Estimates, from a fitted model

Columns: ML-estimated band gap [electron volts]; ML-estimated melting temperature T_m [K]; ML-estimated compression modulus [GPa]
Na5SmO4: 3.99 1492 62
Bi1.95Sb0.05S3: 1.27 1017 36.5
Ga0.94Y0.06N: 3.23 2122 185
Al0.5In0.5N: 2.86 2085 168
Ga1 Li1 Se6 Si2: 2.88 1011 32.8
OsS1.8Se0.2 (Pa-3): 1.78 1841 215
Ag1 Nd1 S4 Zr1: 1.72 1553 71
Cr2ZnTe8Sn3Ge: 0.33 919 36.9
Sc0.98Fe0.02PO4: 6.06 1802 167
Ca3 O5 Zn2: 4.61 1885 118
Ag0.06Cu1.94GeS3: 1.59 1049 78
Cs1 In1 O8 Se3: 4.52 973 26.3
Cs2 S2 Zn1: 4.03 1095 21.2
Cl6 Gd1 K2 Li1: 5.93 916 23.8
Ba1 Mn1 Si1: 0.39 1334 31.1
Cs2FeGe3Se8: 1.82 945 20.2
Ag2 Se2 Sr1: 1.62 1392 51
GaAs0.9Sb0.1: 1.13 1328 72
Cu0.9Ag0.1I: 2.95 831 35.7
YWN3: 2.02 1886 94
GeH6C2NCl2.8F0.2O: 4.55 393 10.8
AgRh0.7Cr0.3F7 (P2_1/c): 1.38 481 20.0
Cl8 Cs2 Mn3: 4.98 849 17.5
La2Ga0.33Sb0.98As0.02S5: 1.88 1410 52